Surrogate-model predictions

When Se on O's site next to interstitial Mn in HfO2 in Pca21 is calculated with estimated HSE06 (remark: shallow levels aren't counted), the +6/+5 level relative to the VBM is 0.88 eV. We ran estimated HSE06 on Lu on Si's site next to interstitial Si in silicon and found that its binding energy (positive if they attract) (Lu_Si(-1) + Si_i(+2) → Lu_Si–Si_i(+1)) is 1.86 eV. When Ga replacing a Zr atom paired with a Cr atom at an interstitial site in monoclinic ZrO2 in P21/c is calculated with ML-HSE06 (remark: shallow levels aren't counted), the ε(0/-1) − E_V is 4.2 eV. We ran ML-HSE06 on a nearest-neighbor pair of a N_i interstitial and substitutional Si on the Ge sublattice in diamond-cubic Ge and found that its binding energy (positive if they attract) (Fermi level at the valence band's top) is 0.5 eV. When the nearest-neighbour configuration of W at a site normally held by Si and one B atom in place of a host Si atom in Si2N2O in Cmc21 is calculated with ML-HSE06 (remark: shallow levels aren't counted), the transition level below conduction band (+1/0) is 3.71 eV. When Ti migration by the interstitial mechanism in ZnTe in F-43m (zinc-blende, charge +4) is calculated with ML-estimated r2SCAN, the energy barrier for diffusion (excluding formation) is 1.59 eV. When Cu on Ga's site next to interstitial K in zinc-blende GaAs is calculated with ML-predicted HSE06, the binding energy for E_F pinned at mid-gap is 0.85 eV. We ran ML-estimated HSE06 on the nearest-neighbour configuration of O at an interstitial site and an interstitial C atom in bulk 2H-MoS2 and found that its binding energy in the neutral charge state is 0.86 eV. When Ge on the W site beside Br replacing a Se atom in bulk 2H-WSe2 is calculated with surrogate HSE06 (remark: shallow levels aren't counted), the transition level above valence band (0/-1) is 0.28 eV. When O migration by the interstitial mechanism in Si3N4 in P63/m (β-phase, charge +2) is calculated with estimated r2SCAN, the activation energy for migration is 1.41 eV. When sodium on the gallium site beside cadmium on the gallium site in wurtzite GaN in P63mc is calculated with surrogate HSE06, the pair binding energy (Cd_Ga(-1) + Na_Ga(0) → Cd_Ga–Na_Ga(-1)) is 0.31 eV. When B on the C site paired with a Mn_i interstitial in 4H-SiC in P63mc is calculated with estimated HSE06 (remark: shallow levels aren't counted), the transition level above valence band (0/-1) is 2.86 eV. When migration of interstitial Ca in GaP in F-43m (zinc-blende, charge +2) is calculated with ML-r2SCAN, the migration barrier is 1.46 eV. We ran surrogate HSE06 on a single I atom replacing Si next to the N-on-Ge substitution in zinc-blende SiGe (an ordered alloy) and found that its charge-conserving binding energy for I_Si(+1) + N_Ge(+1) → I_Si–N_Ge(+2) is 1.92 eV. When a complex of arsenic at a gallium site and molybdenum at a gallium site in β-Ga2O3 is calculated with surrogate HSE06, the binding energy (positive if they attract) (Fermi level at mid-gap) is -0.6 eV. When As_In + V_In complex, q = -1 in In2O3 (bixbyite) is calculated with surrogate r2SCAN, the migration energy is 2.58 eV.